Estimates for ideal, clean interfaces

## Im-3m Cs(110) on R-3m Ca2PI(10-14)
ML-estimated r²SCAN+rVV10 results
remark: this method failed a lab check: work of separation
W_sep: 0.29 J/m²

## KH(110) (Fm-3m) on top of Sr3Sn2O7(100) (Cmcm)
ML-estimated r²SCAN+rVV10 results
W_sep: 0.68 J/m²

## YB2(10-11) (P6/mmm) on top of W(100) (Pm-3n)
ML-estimated r²SCAN+rVV10 results
W_sep: 4.8 J/m²

## VNi3(101) (I4/mmm) on top of Co2B(101) (I4/mcm)
ML-estimated r²SCAN+rVV10 results
W_sep: 5.49 J/m²

## Ge(100) (Fd-3m) on top of TiCoSb(110) (F-43m)
ML-estimated r²SCAN+rVV10 results
W_sep: 2.45 J/m²

## La2SiO5(−101) covered by Ce(111)
ML-estimated r²SCAN+rVV10 results
remark: this method failed a lab check: a work of adhesion's change between two substrates
W_sep: 1.22 J/m²

## LiCl(001) covered by Cu3Au(111)
ML-estimated r²SCAN+rVV10 results
remark: this method failed a lab check: a work of adhesion's change between two substrates
W_sep: 0.38 J/m²

## Fm-3m SnF3(100) on F-43m TiCoSb(100)
ML-estimated r²SCAN+rVV10 results
W_sep: 0.98 J/m²

## TiS3(10-1) (P2_1/m) on top of CdCl2(0001) (R-3m)
ML-estimated r²SCAN+rVV10 results
W_sep: 0.24 J/m²

## Ta2Se(001) (P4/nmm) on top of K2PdCl4(001) (P4/mmm)
ML-estimated r²SCAN+rVV10 results
remark: this method failed a lab check: work of separation
W_sep: 0.19 J/m²

## Cu3Sn(100) (Pmmn) on top of TaTe2(20-1) (C2/m)
ML-estimated r²SCAN+rVV10 results
W_sep: 0.79 J/m²

## TaB(111) (Cmcm) on top of Mo2B(001) (I4/mcm)
ML-estimated r²SCAN+rVV10 results
W_sep: 5.68 J/m²

## YH2(110) (Fm-3m) on top of Pt(111) (Fm-3m)
ML-estimated r²SCAN+rVV10 results
W_sep: 3.26 J/m²

## Os(0001) on ReO3(110) (rhenium trioxide structure)
ML-estimated r²SCAN+rVV10 results
remark: this method has passed no lab check, and failed one on pairs that react
W_sep: 1.11 J/m²

## C2/m Nb6C5(021) on Cmc21 Si2N2O(100)
ML-estimated r²SCAN+rVV10 results
remark: this method failed a lab check: work of separation
W_sep: 2.49 J/m²

## Si-terminated Mo3Si(110) covered by Pd(111)
ML-estimated r²SCAN+rVV10 results
remark: this method has passed no lab check, and failed one on pairs that react
W_sep: 4.47 J/m²

## Imma NiFe2O4(100) [spinel (110)] on F-43m BAs(110)
ML-estimated r²SCAN+rVV10 results
W_sep: 1.72 J/m²

## Co2Si(101) (Pnma) on top of BaCu2Se2(100) (Pnma)
ML-estimated r²SCAN+rVV10 results
remark: this method failed a lab check: work of separation
W_sep: 2.47 J/m²

## KHoS2(0001) (R-3m) on top of Lu2Sn2O7(110) (Fd-3m)
ML-estimated r²SCAN+rVV10 results
W_sep: 0.69 J/m²

## Ti3O(0001) (P-31c) on top of SrCaGe(100) (Pnma)
ML-estimated r²SCAN+rVV10 results
remark: this method failed a lab check: work of separation
W_sep: 1.42 J/m²

## Cu(111) (Fm-3m) on top of CoGa3(111) (P4_2/mnm)
ML-estimated r²SCAN+rVV10 results
W_sep: 2.49 J/m²

## YZn(100) (Pm-3m) on top of VTc(111) (Pm-3m)
ML-estimated r²SCAN+rVV10 results
W_sep: 4.06 J/m²

## IrF3(10-14) (R-3c) on top of BaTiF6(01-12) (R-3m)
ML-estimated r²SCAN+rVV10 results
W_sep: 2.02 J/m²

## TiN(001) on AlN(10−10) (wurtzite structure)
ML-estimated r²SCAN+rVV10 results
remark: this method failed its lab check
W_sep: 1.62 J/m²

## NbO(110) covered by Ga(010)
ML-estimated r²SCAN+rVV10 results
remark: this method has passed no lab check, and failed one on pairs that react
W_sep: 2.54 J/m²

## Fm-3m Au(111) on Fm-3m LaSe(100)
ML-estimated r²SCAN+rVV10 results
W_sep: 1.97 J/m²

## CaSO4(100) (Cmcm) on top of AgGaTe2(101) (I-42d)
ML-estimated r²SCAN+rVV10 results
W_sep: 0.22 J/m²

## Mo(110) (Im-3m) on top of WN(10-12) (P-6m2)
ML-estimated r²SCAN+rVV10 results
W_sep: 5.2 J/m²

## Ti8C5(0001) (R-3m) on top of Ni3Sn4(100) (C2/m)
ML-estimated r²SCAN+rVV10 results
W_sep: 3.8 J/m²

## AlTi4N3(0001) (P6_3/mmc) on top of BN(111)A (F-43m)
ML-estimated r²SCAN+rVV10 results
remark: this method failed a lab check: work of separation
W_sep: 4.71 J/m²

## CrB4(100) (Pnnm) on top of TaRu(110) (P4/mmm)
ML-estimated r²SCAN+rVV10 results
W_sep: 6.3 J/m²

## Ru5Si3(010) (Pbam) on top of TiAl3(112) (I4/mmm)
ML-estimated r²SCAN+rVV10 results
W_sep: 3.94 J/m²